# Properties predicted by machine learning

According to ML-r²SCAN+rVV10 with HSE06 band edges, a Hᵢ center in HGaTe₂ in I4̄2d, no. 122 (remark: further charges may be stable) has a (0/-1) level relative to the valence band maximum of 0.83 eV.